| compound | space group | case | functional | remark | donor level (0/+) above Ev [eV] |
|---|---|---|---|---|---|
| Sc4C3 | I-43d | oxygen replacing carbon | ML-r2SCAN with HSE06 band edges | further charges may be stable | 0.95 |
| Ti3Sn7O20 | Cmmm | niobium replacing titanium | ML-r2SCAN with HSE06 band edges | further charges may be stable | 2.95 |
| Ag2CdO4 | I4_1/a | chlorine replacing oxygen | ML-HSE06 | further charges may be stable | 1.82 |
| LiBaN | Pnma | nitrogen interstitial | ML-r2SCAN with HSE06 band edges | further charges may be stable | 0.91 |
| BaGe2P2 | P4_2mc | sulfur replacing phosphorus | ML-DD-RSH-CAM | further charges may be stable | 1.20 |
| corundum-type Mg4Nb2O9 | - | titanium replacing niobium | ML-HSE06 | further charges may be stable | 0.67 |
| BaAgAs | P6_3/mmc | barium interstitial | ML-r2SCAN with HSE06 band edges | further charges may be stable | 0.52 |
| Be2Ge2AsP3 | C2 | aluminum replacing beryllium | ML-HSE06 | further charges may be stable | 1.45 |
| BaMgO2 | Cmcm | fluorine replacing oxygen | ML-HSE06 | further charges may be stable | 4.71 |
| Cd4BeSe5 | I-4 | aluminum replacing beryllium | ML-HSE06 | further charges may be stable | 1.98 |
| PtP2 | Pa-3 | O on P's site | ML-DD-RSH-CAM | further charges may be stable | 0.73 |
| Sr3BiAlO6 | P-1 | bismuth-on-aluminum antisite defect | ML-HSE06 | further charges may be stable | 1.14 |
| Cd2Ge2Sb3P | C2 | phosphorus-on-germanium antisite defect | ML-r2SCAN with HSE06 band edges | further charges may be stable | 0.44 |
| MgTiIrAl | F-43m | Ge on Al's site | ML-r2SCAN with HSE06 band edges | further charges may be stable | 1.44 |
| C6H9BrINO | P21/c | N on O's site | ML-HSE06 | further charges may be stable | 0.55 |
| TeSe2 | R-3m | interstitial Te | ML-HSE06 | further charges may be stable | 0.40 |
| SrBiSbSe | R3m | bismuth-on-strontium antisite defect | ML-HSE06 | further charges may be stable | 0.63 |
| SiSeS | Cmmm | hydrogen replacing selenium | ML-DD-RSH-CAM | further charges may be stable | 1.71 |
| Ba3Ti2MnV2O12 | I4/mmm | chlorine replacing oxygen | ML-HSE06 | further charges may be stable | 1.33 |
| SrO3 | P2_1 | oxygen monovacancy | ML-DD-RSH-CAM | further charges may be stable | 2.27 |
| GaAs | P6_3mc | magnesium replacing gallium | ML-HSE06 | further charges may be stable | 0.01 |
| orthorhombic BiTaO4 | - | tungsten replacing tantalum | ML-HSE06 | further charges may be stable | 3.52 |
| C15H21NO2 | P-1 | hydrogen-on-carbon antisite defect | ML-HSE06 | further charges may be stable | 0.86 |
| CaV2O6 | C2/m | Mo on V's site | ML-HSE06 | further charges may be stable | 3.39 |
| Ca5Al2P6 | Pbam | silicon replacing phosphorus | ML-HSE06 | further charges may be stable | 0.15 |
| RbGaS3 | Cmc2_1 | sulfur interstitial | ML-HSE06 | further charges may be stable | 0.44 |
| Ba2Nb2O7 | Cmc21 | interstitial H | ML-DD-RSH-CAM | further charges may be stable | 4.52 |
| GaN | F-43m | carbon replacing nitrogen | ML-HSE06 | further charges may be stable | 0.22 |
| In2GeS | I-42d | germanium interstitial | ML-r2SCAN+rVV10 with HSE06 band edges | further charges may be stable | 0.62 |
| Sc2S3 | C2/m | phosphorus replacing sulfur | ML-r2SCAN with HSE06 band edges | further charges may be stable | 0.52 |
| Lu3Ga5O12 garnet | - | tin replacing gallium | ML-r2SCAN with HSE06 band edges | further charges may be stable | 4.85 |
| ZnZrN2 | P3m1 | zirconium interstitial | ML-r2SCAN with HSE06 band edges | further charges may be stable | 2.41 |